# ML estimates for known or invented materials (not simulated directly)

Formula, Functional, Remark, Barrier height ΦBn [eV]
Im-3m Mo(110) on Fm-3m BaS(100), ML-r²SCAN+rVV10 with HSE06 band edges, this method failed a lab check, 0.15
P63/mmc Zr(10-10) on P-31m InSiTe3(0001), ML-r²SCAN+rVV10 with HSE06 band edges, this method failed a lab check, 0.15
film of nickel arsenide (10-10) on tin(IV) fluoride (001), ML-r²SCAN+rVV10 with HSE06 band edges, this method failed a lab check, 0.05
film of Ag3Sn(100) on hafnium triselenide (001), ML-r²SCAN+rVV10 with HSE06 band edges, this method failed a lab check, 0.18